Properties predicted by machine learning (not simulated directly).

Crystal & Space group & Theory & Surface formation energy [J m-2] \\
\hline
(103) Ga2LaNi2 surface & I4/mmm, tetragonal & ML-DFT (r2SCAN) & 1.14 \\